compound	space group	case	theory	remark	result
AgLaSnSe3	Pnma, orthorhombic	-	ML-r2SCAN+rVV10	-	hole mass 0.87 m_e
Na11Cd2Si2PO15	C2/m, monoclinic	-	ML-HSEsol	-	energy of formation -1.94 eV per atom
ZnScInSe4(1 1 0)	Imma, orthorhombic	from the bulk band edges	ML-HSE06 hybrid DFT	-	ionization potential 6.21 eV
largely disordered IrLu deposited on HfSiO4, interfacial oxygen 2 nm⁻²	-	-	ML-r2SCAN meta-GGA	a learned potential made the glass	unrelaxed work of separation 3.29 J/m²
Fe(110) on a ZrO2-terminated BaZrO3(001) substrate	-	-	ML-r2SCAN+rVV10 with HSE06 band edges	-	electron barrier 1.34 eV
amorphous Ti0.58In0.42O1.79	-	-	ML-r2SCAN with HSE06's shift	a learned potential made the glass; this method failed a lab check	estimated Tauc gap 3.95 eV
niobium trisulfide	P21/c, monoclinic	P at the S position	ML-HSE06 hybrid DFT	further charges may be stable	transition level above valence band (0/-1) 0.94 eV
Nb4Ni5Ge5	I-4	-	ML-r2SCAN meta-GGA	-	bulk modulus 168 GPa
Mn6Zr6HCl18	P1, triclinic	-	ML-r2SCAN and HSE06	-	electronic permittivity 5.02
Pb(111) on CaWO4(112) (scheelite structure)	-	-	ML-r2SCAN+rVV10 with HSE06 band edges	-	electron barrier 1.12 eV
BaZn2Ti2O7	Imm2	Pt on Ti's site, in the growth that favours it most	ML-r2SCAN with HSE06 band edges	further charges may be stable	formation energy with Fermi level in mid gap 0.93 eV
RuSi3(3 1 1)	Cmce, orthorhombic	-	ML-r2SCAN meta-GGA	-	surface energy 1.44 J/m²
Ti3Sb on Si(110)	-	-	ML-r2SCAN meta-GGA	-	interface energy -0.03 J/m²
ZrPt3 on GaN(10-10)	-	-	ML-r2SCAN with HSE06 band edges	this method failed a lab check	electron barrier 1.10 eV
LiScSnF6	P312, trigonal	Li-on-Sc antisite defect, optimal growth conditions for forming the defect	ML-r2SCAN with HSE06 band edges	further charges may be stable	formation energy with Fermi level in mid gap -1.01 eV
NaBiSn2S4	Fmm2	-	ML-DFT (PBEsol)	-	shear modulus 20.6 GPa
Sr3AuN3	P63/m	Au on Sr's site	ML-DD-RSH-CAM	further charges may be stable	transition level above valence band (+1/0) 0.82 eV
tetragonal BaHfN2(001)/orthorhombic SrCO3(001)	-	-	ML-r2SCAN+rVV10 with HSE06 band edges	-	valence offset (film less substrate) 3.65 eV
amorphous Ge21Sb18Si5Te56	-	-	an ML model of a learned potential	-	density 5.50 g/cm³
bcc ruthenium	-	rhodium dissolved at low concentration	ML-r2SCAN meta-GGA	-	heat of solution from its element 0.03 eV
PbBi2S4 homobilayer	-	-	ML-r2SCAN+rVV10	this method failed a lab check	work of separation 0.280 J/m²
Sc8IrZn3	P63mc, hexagonal	-	ML-r2SCAN meta-GGA	-	energy of formation -0.44 eV per atom
TaC(100)/1L SnS2 junction	-	-	ML-r2SCAN+rVV10	-	unrelaxed work of separation 1.32 J/m²
yttrium oxytelluride	I4/mmm, tetragonal	Zr at the Y position	ML-HSE06 hybrid DFT	further charges may be stable	transition level above valence band (+1/0) 1.38 eV